| crystal | space group | case | theory | remark | result |
|---|---|---|---|---|---|
| Fm-3m Cu(110) on Pnnm In4Te3(010) | - | - | ML-r2SCAN+rVV10 | this method failed a lab check | work per unit area to separate the interface into two free surfaces 1.26 J/m^2 |
| Pt3CuIn2 | P6/mmm | (10-11) surface | an ML model of the study of adsorption in HSE06 (starting from r2SCAN's structures) | - | DFT-HSE06 adsorption energy of atomic hydrogen -0.57 eV |
| cubic V$_{4}$Al$_{3}$FePb$_{4}$Ca$_{4}$O$_{24}$ | P$\bar{4}$3m | - | ML-hybrid DFT (HSE06) | - | estimated band gap E$_{g}$ 2.28 eV |
| amorphous titanium germanium indium oxide (Ti$_{0.57}$Ge$_{0.31}$In$_{0.12}$O$_{1.94}$) | - | - | ML-r2SCAN+rVV10 | a learned potential made the glass | formation energy -2.65 eV/atom |
| monoclinic Bi$_{2}$O$_{6}$Mo | C2/c | point defect H$_{\mathrm{i}}$, growth conditions giving the lowest defect formation energy | ML-r2SCAN with HSE06 band edges | further charges may be stable | defect formation energy at mid-gap 0.00 eV |
| calcium oxide (001) (rock salt structure)/copper(111) interface | - | - | ML-r2SCAN+rVV10 with HSE06 band edges | - | E$_{c}$ − E$_{F}$ at the interface 2.85 eV |
| monoclinic scandium aluminum germanide Sc$_{2}$AlGe | P2$_{1}$/m | - | ML-DFT (r2SCAN) | without LO-TO splitting | ω$_{max}$(Γ) 348 cm-1 |
| tetragonal niobium copper phosphide NbCuP$_{2}$ | P4/nmm | (111) surface plane | ML-DFT (r2SCAN) | - | r²SCAN adsorption energy of H -0.44 eV |
| Li2CaZr2N4 | P1 | - | ML-DFT (r2SCAN) | - | conduction-band effective mass 0.63 m₀ |
| orthorhombic yttrium titanium oxide Y$_{3}$TiO$_{6}$ | Cmc2$_{1}$ | (100) surface plane, from the bulk band edges | ML-r2SCAN+U | - | ionisation energy 2.60 eV |
| tetragonal zinc hafnium palladium oxide ZnHfPdO$_{4}$ | P4$_{1}$22 | - | ML-r2SCAN+U | - | bulk modulus K 162 GPa |
| tetragonal cesium magnesium tin oxide Cs$_{2}$MgSnO$_{4}$ | I$\bar{4}$ | (120) surface plane | ML-RPBE | - | CO adsorption energy (RPBE) -0.62 eV |
| Ni3Sn4 | C2/m | (401) surface | ML-DFT (r2SCAN) | - | work function 4.40 eV |
| amorphous As14Si5S81 | - | - | ML-r2SCAN+D3 | a learned potential made the glass | formation energy -0.07 eV/atom |
| Be2Ge2AsP3 | C2 | - | ML-DFT (r2SCAN) | - | bulk modulus K 88 GPa |
| cubic copper niobium sulfide (100) contacted by hexagonal praseodymium(0001) | - | - | ML-r2SCAN+rVV10 with HSE06 band edges | this method failed a lab check; 4f levels left out | E$_{c}$ − E$_{F}$ at the interface 0.72 eV |